Properties predicted by machine learning (not calculations)

formula & space group & case & functional & formation enthalpy [eV] \\
\hline
Hf$_{4}$Y$_{4}$C$_{7}$N & P$\bar{1}$, No. 2 & neutral C vacancy defect (VC), C-rich & ML-DFT-r2SCAN & 0.35 \\
Rh$_{3}$MgSi$_{2}$ & F222, No. 22 & neutral Rh vacancy defect (VRh), Rh-rich & ML-DFT-r2SCAN & 2.06 \\
Zr8GeSi7 & Cm & neutral Si vacancy, Si-rich & ML-DFT-r2SCAN & 2.56 \\
NiCN$_{2}$ & R$\bar{3}$m, No. 166 & neutral Ni vacancy defect (VNi), Ni-rich & ML-DFT-r2SCAN & 2.95 \\
CaS$_{2}$C$_{2}$N$_{2}$ & C2/c, No. 15 & neutral S vacancy defect (VS), S-rich & ML-DFT-r2SCAN & 1.25 \\
K2Mg2SbAs & P4mm & neutral As vacancy, As-rich & ML-r2SCAN+rVV10 & 3.95 \\
Al$_{3}$Os$_{3}$C$_{5}$ & P6$_{3}$/mmc, No. 194 & neutral Al vacancy defect (VAl), Al-rich & ML-DFT-r2SCAN & 2.72 \\
Pt$_{3}$Ga$_{16}$Al$_{4}$Mg$_{14}$Th$_{3}$ & Cmmm, No. 65 & neutral Ga vacancy defect (VGa), Ga-rich & ML-DFT-r2SCAN & 0.66 \\
In4Te8Se3S & P2 & neutral Se vacancy, Se-rich & ML-r2SCAN+rVV10 & 1.19 \\
Hg4Se3S & P-4m2 & neutral Hg vacancy, Hg-rich & ML-DFT-r2SCAN & 1.57 \\
Ga$_{4}$ScMgHf$_{3}$ & P3, No. 143 & neutral Hf vacancy defect (VHf), Hf-rich & ML-DFT-r2SCAN & 2.29 \\
MnCa$_{3}$Te$_{4}$ & P$\bar{4}$m2, No. 115 & neutral Ca vacancy defect (VCa), Ca-rich & ML-r2SCAN+rVV10 & 5.43 \\